formula	symmetry	theory	E_f [eV per atom]
Pb4ZrTiO12	Cmmm	ML-r2SCAN+rVV10	-1.86
Ba2InTaO6	C2/m	ML-r²SCAN	-2.98